Calculated results with some random noise added

- wurtzite AlN (space group P63mc), vacancy on the N sublattice directly beside one Ga atom in place of a host Al atom: approximate HSE06 location of ε(+1/0) above the valence band edge 4.27 eV
- HfSiO4 (space group I41/amd), Al on interstitial sites with charge +3, zircon-type: approximate r2SCAN migration barrier (along [0 0 1]) 0.66 eV